Surrogate-model predictions

HfO2 in Pca21, Ag on Hf's site next to a vacancy of O by ML-estimated HSE06 => defect-pair binding energy for Ag_Hf(-2) + v_O(+2) → Ag_Hf–v_O(0) 1.92 eV